IrO(OH) (#62), T = 300 K by ML-r2SCAN+U -> thermal-conductivity-weighted median phonon lifetime 45 ps
AlGeTe (#115), T = 300 K by ML-r2SCAN+rVV10 -> thermal-conductivity-weighted median phonon lifetime 46 ps
CsK2Sc3S6 (R-3m), at 300 K by ML-r2SCAN+rVV10 -> thermal-conductivity-weighted median phonon lifetime 6.4 ps
Mg4SSe3 (#140), T = 300 K by ML-r2SCAN+rVV10 -> thermal-conductivity-weighted median phonon lifetime 16.2 ps
GeTeS (#52), T = 300 K by ML-r2SCAN+rVV10 -> thermal-conductivity-weighted median phonon lifetime 12.3 ps
LaCdAsSe (#166), T = 300 K by ML-r2SCAN+rVV10 -> thermal-conductivity-weighted median phonon lifetime 22.5 ps
La2CoSeO6 (R-3), at 300 K by ML-r2SCAN+U -> thermal-conductivity-weighted median phonon lifetime 1.67 ps
AgPdSbO6 (#15), T = 300 K by ML-r²SCAN -> thermal-conductivity-weighted median phonon lifetime 17.0 ps